Task: estimate the ML-r2SCAN+rVV10 shifted to the HSE06 gap result for C15H13Mo3O5 [P-1].
Answer: estimated onset above band gap 0.038 eV

Q: What does ML-r2SCAN give for Cu2HgSnSeS3 [Cm] (at 300 K)?
A: The lattice thermal conductivity (c) is 1.72 W/(m K).

Task: estimate the ML-r2SCAN result for SrZrGe2O7 [C2].
Answer: distance to the next conduction band 1.02 eV

Q: What does ML-r2SCAN give for Cs5Zn10Br2Cl2F21 [C2]?
A: The cohesive energy is 3.56 eV/atom.

Task: estimate the ML-r2SCAN result for ZnGe6B8RuN6 [I4/mmm].
Answer: largest atomic moment 0.298 μB

Q: What does ML-r2SCAN give for Rb4Be3O5 [C2/c]?
A: The electron Frohlich coupling is 3.68.

Q: What does ML-r2SCAN + SOC give for LaTePF4 [Fm-3m]?
A: The conduction spin splitting coefficient α is 0.0000 eV Å.

Q: What does ML-r2SCAN give for Ta2Ni3Cu [P4/nmm]?
A: The density is 12.7 g/cm³.